Machine-learning estimates, not calculations

[ML-predicted hybrid DFT (HSE06)] zinc-blende ZnS (#216), interstitial fluorine atom neighboring phosphorus incorporated on the sulfur sublattice (F_i–P_S): E_bind (positive means attraction) for (P_S–F_i)^{×} from P_S^{•} + F_i′ = 1.44 eV
[ML-predicted DFT (r2SCAN)] Cu2O (#224), interstitial gold (Au_i) diffusion, cuprite, charge state +1: migration barrier = 0.48 eV
[ML-predicted hybrid DFT (HSE06)] GaN, tellurium incorporated on the nitrogen sublattice neighboring manganese incorporated on the gallium sublattice (Te_N–Mn_Ga) (remark: shallow levels aren't counted): (+1/0) defect level below the bottom of the conduction band = 1.64 eV
[estimated hybrid DFT (HSE06)] monoclinic ZrO2 (#14), interstitial copper atom neighboring an oxygen monovacancy (Cu_i–V_O) (remark: shallow levels aren't counted): (+4/+3) defect level above the top of the valence band = 1.66 eV